Estimated by a model fitted to DFT

{"compound": "zinc-blende InP", "system": "substitutional tin on the indium sublattice beside a barium atom occupying an indium site", "method": "ML-estimated HSE06", "remark": "shallow levels aren't counted", "position of the +1/0 level above the VBM [eV]": 0.09}
{"compound": "polar orthorhombic HfO2", "system": "complex of Al in place of one Hf atom and a vacant Hf site", "method": "ML-predicted HSE06", "binding energy (positive if they attract) (Al_Hf(-1) + v_Hf(-4) → Al_Hf–v_Hf(-5)) [eV]": -0.02}
{"compound": "rock-salt MgO", "system": "substitutional N on the O site as a nearest neighbour of Zn occupying one Mg site", "method": "estimated HSE06", "charge-conserving binding energy for N_O(-1) + Zn_Mg(0) → N_O–Zn_Mg(-1) [eV]": 0.42}
{"compound": "wurtzite AlN", "space_group": "P63mc", "system": "nearest-neighbor pair of a lithium interstitial and yttrium in place of one aluminum atom", "method": "ML-estimated HSE06", "binding energy when E_F lies at the conduction band's bottom [eV]": 0.78}
{"compound": "bixbyite In2O3", "system": "single Ni interstitial and interstitial Mn side by side", "method": "estimated HSE06", "binding energy (positive if they attract) (Mn_i(+1) + Ni_i(+1) → Mn_i–Ni_i(+2)) [eV]": 0}
{"compound": "2H-WSe2", "space_group": "P63/mmc", "system": "Be_W-Re_W pair", "method": "ML-HSE06", "binding energy in the neutral charge state [eV]": 1.37}
{"compound": "zinc-blende SiC", "system": "Be on Si's site next to interstitial Cl", "method": "ML-HSE06", "remark": "shallow levels aren't counted", "transition level above valence band (0/-1) [eV]": 0.87}
{"compound": "diamond cubic Si", "space_group": "Fd-3m", "system": "nearest-neighbor pair of Sb on the Si site and a Lu atom occupying a Si site", "method": "ML-HSE06", "binding energy (positive if they attract) (Lu_Si(0) + Sb_Si(+1) → Lu_Si–Sb_Si(+1)) [eV]": 0.32}
{"compound": "CaF2", "system": "interstitial Pd atom carrying total charge 0, fluorite-type", "method": "ML-predicted r2SCAN", "migration barrier [eV]": 0.8}
{"compound": "β-gallium oxide", "space_group": "C2/m", "system": "defect pair of vanadium in an interstitial position and a N substitutional on O", "method": "ML-estimated HSE06 hybrid DFT", "binding energy (positive if they attract) (between neutral defects) [eV]": 2.32}
{"compound": "HfZrO4", "space_group": "Pc", "system": "complex of a single Ca atom replacing Hf and substitutional Ti on the Zr site at nearest-neighbour separation, an ordered alloy", "method": "ML-predicted HSE06", "Fermi-level-dependent binding energy at the host's own trapped hole's level [eV]": 0.41}
{"compound": "wurtzite ZnO", "space_group": "P63mc", "system": "O_Zn-Fe_i pair", "method": "estimated HSE06", "energy lowering upon pairing, O_Zn(+1) + Fe_i(+1) → O_Zn–Fe_i(+2) [eV]": 2.43}
{"compound": "ZnTe", "space_group": "F-43m", "system": "Nb_Zn-V_Zn pair, q = +1, zinc-blende", "method": "ML-estimated r2SCAN", "migration barrier [eV]": 1.54}
{"compound": "GeO2", "space_group": "P3121", "system": "vanadium migration by the interstitial mechanism, α-quartz, charge +1", "method": "surrogate HSE06", "migration barrier [eV]": 0.93}
{"compound": "α-quartz SiO2", "system": "complex of As substituting for Si and substitutional Ca on the Si sublattice", "method": "ML-estimated HSE06", "remark": "shallow levels aren't counted", "(-1/-3) level measured from the valence band maximum [eV]": 6.27}
{"compound": "rutile SnO2", "system": "one Ga atom in place of a host Sn atom and a single Mg atom replacing Sn side by side", "method": "ML-predicted HSE06", "pair binding energy for a Fermi level at mid-gap [eV]": 0.01}
{"compound": "InGaZnO4", "space_group": "P2/m", "system": "V_O defect as a nearest neighbour of the P_Zn substitutional defect, an ordered alloy", "method": "ML-predicted HSE06", "binding energy for all-neutral constituents [eV]": 0.29}
{"compound": "Ge", "space_group": "Fd-3m", "system": "-1 state of Si on Ge moving with a neighbouring V_Ge, diamond-cubic", "method": "ML-predicted r2SCAN", "kinetic barrier to long-range diffusion [eV]": 0.92}
{"compound": "cubic Y2O3", "space_group": "Ia-3", "system": "Al occupying one Y site and one La atom in place of a host Y atom side by side", "method": "ML-HSE06", "remark": "shallow levels aren't counted", "transition level for +1/0 relative to the VBM [eV]": 0.89}
{"compound": "CuAu-I ordered InGaAs2", "system": "nearest-neighbor pair of a V_Ga vacancy and Ge replacing an In atom, an ordered alloy", "method": "estimated HSE06", "binding energy (positive if they attract) (Fermi level at the valence band's top) [eV]": 0.38}
{"compound": "orthorhombic Si2N2O", "system": "B on Si's site next to Sb on Si's site", "method": "estimated HSE06", "energy released by the reaction B_Si(-1) + Sb_Si(-1) → B_Si–Sb_Si(-2) [eV]": -0.08}
{"compound": "zinc-blende ZnS", "system": "vacancy-mediated N_S (V_S partner) carrying total charge 0", "method": "ML-estimated r2SCAN", "diffusion barrier [eV]": 2.5}
{"compound": "SiGe, ordered as zinc blende (the real alloy is random)", "system": "P on Ge's site next to Pt on Ge's site", "method": "estimated HSE06", "binding energy (positive if they attract) (P_Ge(+1) + Pt_Ge(-1) → P_Ge–Pt_Ge(0)) [eV]": 0.4}
{"compound": "wurtzite GaN", "system": "In on Ga's site next to interstitial Cu", "method": "ML-HSE06", "binding energy, neutral complex from neutral partners [eV]": 0.1}